Estimates, from a fitted model

For each compound: ML-estimated ionization energy [electron-volts]; ML-estimated band gap [eV]; ML-estimated formation enthalpy [eV/atom]; ML-estimated thermal conductivity [W m⁻¹ K⁻¹]
SbS: 5.3, 1.29, -0.27, 1.4
Ir$_2$CoO$_4$: 5.1, 1.98, -1.0, 9
TiCsSe$_2$: 3.2, 1.09, -1.4, 0.9
In$_3$K$_2$O$_6$: 6.0, 3.04, -1.9, 5.2
Rb3TbCl6: 7.2, 6.39, -2.4, 0.9
CuAl$_7$H$_7$Cl$_2$O$_7$: 6.2, 3.19, -1.9, 4.6
ZrSe0.34O1.66: 6.9, 3.41, -3.4, 5.2
F$_8$PdSr$_3$: 6.3, 3.57, -3.5, 2.1
platinum(II) bromide: 6.5, 1.87, -0.32, 3.8
SrKSb: 3.2, 1.24, -0.9, 1.4
GaNdAs$_2$: 4.8, 0.66, -1.0, 3.5
Co$_3$Tl$_3$RbICl$_9$: 6.5, 2.90, -1.2, 0.58
SnLa$_6$S$_{10}$: 5.5, 2.39, -2.2, 0.9
InP$_{0.99}$Bi$_{0.01}$: 5.7, 1.29, -0.34, 31
Ag0.1Cu0.9I0.04SCN: 5.6, 3.73, 0.16, 1.8
CBr$_3$: 7.2, 3.72, 0.00, 1.5
Rb3Pb2Br7: 6.5, 2.86, -1.5, 0.38
ZnCsAs: 3.4, 1.21, -0.54, 2.1
K$_3$Si$_9$N$_{13}$: 4.5, 5.01, -1.2, 15
LiSi$_{12}$: 4.9, 1.05, -0.04, 14
FeGeS$_3$: 5.8, 1.70, -0.53, 3.1
Rb$_2$SiP$_2$: 2.8, 1.95, -0.60, 1.7
PdSeO: 5.8, 1.08, -0.46, 8
KCsO: 2.6, 2.29, -1.3, 1.2